Surrogate-model predictions

| crystal | space group | system | functional | remark | result |
|---|---|---|---|---|---|
| α-quartz SiO₂ | - | nearest-neighbor Al_{Si}–Cᵢ pair | estimated DFT-HSE06 | shallow levels aren't counted | transition level above valence band (-1/-3) 6.54 eV |
| rhombohedral LaAlO₃ | R-3c | nearest-neighbor Li_{Al}–Cᵢ pair | ML-DFT-HSE06 | shallow levels aren't counted | transition level above valence band (-3/-4) 4.69 eV |
| GaN | - | nearest-neighbor Hᵢ–Liᵢ pair | ML-estimated DFT-HSE06 | - | binding energy (positive if they attract) (Fermi level at mid-gap) -0.23 eV |
| Si | - | nearest-neighbor Naᵢ–Siᵢ pair | surrogate DFT-HSE06 | - | binding energy (positive if they attract) (Na_i(+1) + Si_i(-1) → Na_i–Si_i(0)) 1.01 eV |
| bixbyite In2O3 | Ia-3 | C on In's site next to N on O's site | estimated DFT-HSE06 | - | binding energy (positive if they attract) (between neutral defects) 2.2 eV |
| Y3Al5O12 | Ia-3d | La migration by the interstitial mechanism, garnet, charge +3 | ML-DFT-r2SCAN | - | migration barrier 1.69 eV |
| TiO2 | I41/amd | Hf migration by the interstitial mechanism, anatase, charge +2 | surrogate DFT-HSE06 | - | migration barrier 1.78 eV |
| tetragonal SrTiO₃ | I4/mcm | nearest-neighbor La_{Sr}–Te_{O} pair | estimated DFT-HSE06 | - | binding energy (positive if they attract) (La_Sr(+1) + Te_O(0) → La_Sr–Te_O(+1)) -0.1 eV |
| β-Si₃N₄ | - | nearest-neighbor Ge_{Si}–Zr_{Si} pair | surrogate DFT-HSE06 | - | binding energy (positive if they attract) (between neutral defects) -0.05 eV |
| alpha-CaF₂ | - | nearest-neighbor In_{Ca}–Sc_{Ca} pair | ML-DFT-HSE06 | shallow levels aren't counted | transition level above valence band (+2/0) 7.13 eV |
| hexagonal BN | - | nearest-neighbor K_{B}–Mg_{B} pair | ML-DFT-HSE06 | shallow levels aren't counted | transition level above valence band (+2/+1) 0.09 eV |
| rutile SnO2 | P42/mnm | Te on O's site next to Y on Sn's site | estimated DFT-HSE06 | - | binding energy (positive if they attract) (Te_O(+4) + Y_Sn(-1) → Te_O–Y_Sn(+3)) 2.58 eV |
| 3C-SiC | F-43m | Ga on Si's site next to Na on C's site | ML-DFT-HSE06 | shallow levels aren't counted | transition level below conduction band (+1/0) 1.04 eV |
| monoclinic HfO2 | P21/c | Li on Hf's site next to interstitial O | surrogate DFT-HSE06 | shallow levels aren't counted | transition level above valence band (0/-1) 1.32 eV |
| cubic Y₂O₃ | Ia-3 | nearest-neighbor Niᵢ–Yᵢ pair | surrogate DFT-HSE06 | shallow levels aren't counted | transition level above valence band (+3/+2) 4.15 eV |
| CuAu-I ordered In₀.₅Ga₀.₅As | - | nearest-neighbor Ge_{In}–Ti_{In} pair, an ordered alloy | estimated DFT-HSE06 | - | binding energy (positive if they attract) (between neutral defects) -0.3 eV |
| InGaZnO₄ | P2/m | nearest-neighbor Be_{Zn}–Si_{In} pair, an ordered alloy | surrogate DFT-HSE06 | - | binding energy (positive if they attract) (Fermi level at the valence band's top) 0.01 eV |
| wurtzite BeO | - | nearest-neighbor F_{O}–P_{O} pair | surrogate DFT-HSE06 | - | binding energy (positive if they attract) (Fermi level at the conduction band's bottom) -0.61 eV |
| wurtzite AlN | P63mc | As on N's site next to S on N's site | ML-DFT-HSE06 | - | binding energy (positive if they attract) (As_N(0) + S_N(+1) → As_N–S_N(+1)) -0.03 eV |
| monoclinic ZrO2 | P21/c | B on Zr's site next to Y on Zr's site | ML-estimated DFT-HSE06 | - | binding energy (positive if they attract) (B_Zr(+1) + Y_Zr(-1) → B_Zr–Y_Zr(0)) 1.37 eV |
| rutile GeO₂ | - | O-vacancy-assisted migration of O-site Br, +3 charge state | surrogate DFT-r2SCAN | - | migration barrier 2.51 eV |
| CdTe | - | migration of the Si interstitial, +2 charge state | estimated DFT-HSE06 | - | migration barrier 0.73 eV |
| MgO | - | nearest-neighbor Mg_{O}–Clᵢ pair | estimated DFT-HSE06 | shallow levels aren't counted | transition level below conduction band (+4/+3) 4.78 eV |
| hexagonal La₂O₃ | - | nearest-neighbor Cl_{O}–Mg_{La} pair | ML-predicted DFT-HSE06 | - | binding energy (positive if they attract) (Cl_O(+1) + Mg_La(-1) → Cl_O–Mg_La(0)) 1.07 eV |
| α-Al₂O₃ | - | nearest-neighbor Fe_{Al}–Beᵢ pair | surrogate DFT-HSE06 | shallow levels aren't counted | transition level above valence band (0/-1) 6.44 eV |
| GaAs | - | nearest-neighbor La_{Ga}–Li_{Ga} pair | ML-estimated DFT-HSE06 | - | binding energy (positive if they attract) (Fermi level at the conduction band's bottom) 0.12 eV |
| zinc-blende Si₀.₅Ge₀.₅ | - | nearest-neighbor W_{Ge}–Naᵢ pair, an ordered alloy | ML-predicted DFT-HSE06 | - | binding energy (positive if they attract) (Fermi level at the conduction band's bottom) 0.4 eV |
| ceria (CeO2) | Fm-3m | In on Ce's site next to Zr on Ce's site | ML-estimated DFT-HSE06 | shallow levels aren't counted | transition level above valence band (0/-1) 0.94 eV |
| C54 TiSi₂ | - | Si-vacancy-assisted migration of Si-site Pd | ML-predicted DFT-r2SCAN | - | migration barrier 1.22 eV |
| ZnTe | F-43m | B on Zn's site next to Na on Zn's site | estimated DFT-HSE06 | - | binding energy (positive if they attract) (B_Zn(+1) + Na_Zn(-1) → B_Zn–Na_Zn(0)) 0.58 eV |
| ordered Hf₀.₅Zr₀.₅O₂ | Pc | nearest-neighbor Ga_{Hf}–Ge_{Hf} pair, an ordered alloy | ML-DFT-HSE06 | shallow levels aren't counted | transition level below conduction band (-3/-5) 0.03 eV |
| tungstenite (WS₂) | P6₃/mmc | nearest-neighbor In_{W}–Na_{W} pair | ML-estimated DFT-HSE06 | - | binding energy (positive if they attract) (In_W(-2) + Na_W(-1) → In_W–Na_W(-3)) -0.14 eV |